# Properties predicted by machine learning for materials that may not exist (not first-principles results)

Compound, Symmetry, System, Method, Energy to exchange two nearby atoms [eV]
La8Cu3O16, P-1, "La and Cu on each other's sites, charge: 0", ML-DFT (r2SCAN), 3.0
platinum monogermanide (PtGe), P63/mmc, "Pt_Ge–Ge_Pt double antisite, charge: 0", ML-DFT (r2SCAN), 2.1
Ge3 Pb1, P-4m2, "Pb_Ge–Ge_Pb double antisite, charge: 0", ML-DFT (r2SCAN), 0.4
Y2Sc4SiGe2S14, P3, "Si and Y on each other's sites, charge: 0", ML-DFT (r2SCAN), 2.3
Mg3MoO6, P21/c, "Mg and Mo on each other's sites, charge: 0", ML-DFT (r2SCAN), 2.8
Pt3 Sn4 U3, I-43d, "Sn_U–U_Sn double antisite, charge: 0", ML-DFT (r2SCAN), 2.2
Mn4 Re1 Ta1, P-3m1, "Ta_Re–Re_Ta double antisite, charge: 0", ML-DFT (r2SCAN), 0.0
P9 Pd4 Sm11, Cmmm, "P_Pd–Pd_P double antisite, charge: 0", ML-DFT (r2SCAN), 1.7
K2 Np1 O6 Sr2, C2/m, "Np_K–K_Np double antisite, charge: 0", ML-DFT (r2SCAN), 3.8
Cu1 Ta1 Te2, P21/m, "Cu_Ta–Ta_Cu double antisite, charge: 0", ML-DFT (r2SCAN), 2.2
AlFe3SeO8, P21/m, "Al and Fe on each other's sites, charge: 0", ML-DFT (r2SCAN), 0.1
ScIrCu, Imma, "Cu and Ir on each other's sites, charge: 0", ML-DFT (r2SCAN), 0.2
C2 Mo7, Pmn21, "C_Mo–Mo_C double antisite, charge: 0", ML-DFT (r2SCAN), 7.1
Cu1 Pd8 Si2, C2/m, "Si_Pd–Pd_Si double antisite, charge: 0", ML-DFT (r2SCAN), 2.0
Cu1 In1 Mg2 S4, I-42m, "Cu_Mg–Mg_Cu double antisite, charge: 0", ML-DFT (r2SCAN), 0.3
Ti3Nb2Pd, P4/mmm, "Nb and Ti on each other's sites, charge: 0", ML-DFT (r2SCAN), 0.1